Output of a DFT surrogate for real and hypothetical materials (not first-principles results).

[ML-DFT-r2SCAN] orthorhombic Mg1 O1 Y1(311) (space group Cmce): work function = 3.05 eV
[ML-DFT-r2SCAN] monoclinic N4 Sc3 Ti2(201) (space group C2/m): work function = 3.07 eV